Estimates for ideal, clean interfaces

film of tetragonal Pt₃Ge(112) on hexagonal ZrB₂(0001)
functional: ML-estimated r²SCAN+rVV10
interface separation energy: 4.9 J m-2